These notes report only estimates from a machine-learned model of what the named methods would give, not calculations or measurements. Some random noise has been added.

Estimated r2SCAN puts the interfacial segregation energy for the K/SiGe(110) interface with Al on a host lattice site (remark: an idealized interface) at about -1.0 eV.
The estimated r2SCAN result for the segregation energy (negative when the best interface site is more stable than a site inside the semiconductor) of the Si_Ge substitutional defect placed at the ZrSi-on-Ge(001) interface (remark: an idealized interface) is 0.0 eV.
If estimated HSE06 is used for substitutional P and a substitutional Ti atom in adjacent positions in the germanium lattice, the resulting neutral-state binding energy is 1.34 eV.
The pair binding energy (neutral charge states, negative if unbound) that estimated HSE06 assigns to ZrO2 (P21/c) containing H on the O sublattice and substitutional Pd on the Zr site as nearest neighbours is 1.1 eV.
The estimated r2SCAN+rVV10 data give the relaxed work of adhesion for a layer of Ag(111) on a substrate of SiO2(001) (α-cristobalite structure) with 5.6e14 Zr atoms per square centimetre sandwiched between them (remark: this method failed a lab check: a work of adhesion's change between two substrates) as 1.74 J/m2.
The value we adopt for the estimated HSE06 binding energy (neutral pair relative to its separate neutral parts, positive if bound) of the 1NN complex of one Zr atom in an interstitial position with substitutional Pd on the Hf site in monoclinic HfO2 is 8.0 eV.
The estimated r2SCAN+rVV10 film-substrate work of separation (including relaxation, with the impurity remaining on the surface where it is more stable) for Ni(111) deposited over 9.5 atoms of H per square nanometre on scheelite-type SrMoO4(001) (remark: this method failed a lab check: a work of adhesion's change between two substrates) is about 0.4 J/m2.
If estimated HSE06 is used for the defect in germanium made by adding Nb at an interstitial site to the dopant-decorated vacancy Te3V, the resulting sequential binding energy (energy with which the preformed neutral cluster holds one further neutral interstitial) is 1.5 eV.
Next is Sn substituting for Ge and one Ti atom in an interstitial position on neighbouring sites in germanium, where estimated HSE06 puts the neutral complex binding energy at 0.3 eV.
Modelling substitutional Bi on the O site in the first coordination shell of the H_i defect in La2O3 (P-3m1) with estimated HSE06, one finds that the pair binding energy (energy of the isolated neutral defects minus that of the neutral pair) is 3.24 eV.
Note on the B_i defect added to a single CV defect in Si (Fd-3m): capture energy (drop in energy on adding one neutral interstitial to the neutral cluster) with estimated HSE06 is 6.2 eV.
Density functional theory with estimated HSE06 puts the neutral binding energy (referenced to the two isolated neutral defects, positive if pairing is favoured) for the Ag_Si substitutional defect paired with one Sb atom in place of a host C atom at nearest-neighbour distance in 3C-SiC at 2.71 eV.
Question: For an extra Zn atom between lattice sites adjacent to a single In atom replacing Ge in SiGe (F-43m), what is the neutral complex binding energy in estimated HSE06? Answer: about 1.90 eV.
If you need the work of separation for Pt(001) bonded to Y2Si2O7(110) (thortveitite structure) with an amount of O equivalent to 1.10 ML in between (remark: not checked against measurements), estimated r2SCAN gives 0.4 J/m².
For the 1NN complex of the Ni interstitial with an interstitial B atom in rutile TiO2, the pair stabilization energy (energy saved by combining two neutral defects into a neutral complex) at the estimated HSE06 level of theory is -0.4 eV.
For the Pt(111)/antifluorite-type Li2O(111) interface with Al at 7.9 atoms per nm² (remark: this method failed a lab check: a work of adhesion's change between two substrates), the work of separation after relaxation at the estimated r2SCAN+rVV10 level of theory is about 1.56 J/m2.
Estimated HSE06 | an extra Ta atom between lattice sites and the Pt_i defect in adjacent positions in the bulk hexagonal BN lattice | neutral-state binding energy | 2.0 eV
